Values estimated by a neural network for real and hypothetical materials (not simulated directly)

crystal, theory, remark, tensile modulus [GPa]
"amorphous MgKON (32.9 at.% Mg, 24.8 at.% K, 36.4 at.% O and 5.9 at.% N)", ML-r2SCAN+rVV10, a learned potential made the glass, 56
amorphous tantalum niobium barium oxide (Ta0.76Nb0.15Ba0.09O2.365), ML-r2SCAN+rVV10, a learned potential made the glass, 81
amorphous silicon boron aluminum oxide (Si0.82B0.1Al0.08O1.91), ML-r2SCAN+rVV10, a learned potential made the glass, 63
"amorphous Zr-N-W (33 at.% N and 10 at.% W, balance Zr)", ML-r²SCAN, a learned potential made the glass; the modulus is about 15% above a fully relaxed glass's, 163